Estimates from a network trained on simulations for known or invented materials (not simulated directly)

PdMo (Pm-3m) / ML-DFT (r2SCAN) / vibrational free energy (1000 K) -393 meV/atom